Estimates, from a fitted model

Columns: ML-estimated bulk modulus [GPa]; ML-estimated volume per atom V₀ [Å³/atom]; ML-estimated Debye characteristic temperature [kelvin]
Pt₃C, 238 13.25 226
Ag₀.₆Na₁.₄OsO₄, 59 12.71 276
Tb₄KInO₈ (#216), 128 14.86 380
Co₀.₉₅Cu₀.₀₅O, 172 9.62 485
Mg0.97Mn0.03H2O2, 41.1 8.18 572
NdTi12Ni7, 131 15.55 350
ZrSn₂S₄ (#135), 32.7 24.3 227
SmGaWO₆, 158 12.27 420
NiTe4Cu (P2/c), 52 23.6 207
Sr(HO)2, 31.8 11.96 337
Al₀.₀₇Pd₀.₉₃Se₂ (#164), 44.6 21.2 205
NiGe(OH)₆, 71 7.80 552
AsSeS (#129), 14.7 24.9 173
Nd₀.₅Fe₀.₅O₂H, 112 10.37 434
AuRu₄P₁₂, 180 15.17 530
B₃N, 181 7.70 1212
Sr₀.₉Ca₀.₁Fe₄Sb₁₂, 88 22.7 289
Be₃Al₁.₉₄Ga₀.₀₆Si₆O₁₈, 179 11.68 801
INbY (#12), 36.2 27.9 193
InCl₃, 13.4 26.5 166
ZnIn₄Sb₄Se, 48.6 31.7 208
Na₂Y₂Si₄TeO₁₄, 85 13.12 469
BaFe₂Sn₉, 58 24.2 216
Ba₂Mn₄Si₃, 51 21.3 314